Surrogate-model predictions for known or invented materials

ML-r2SCAN+rVV10 with HSE06 band edges run on SnS2 monolayer on a ZrSiS electrode (remark: this method failed a lab check) finished: n-type barrier height = 0.26 eV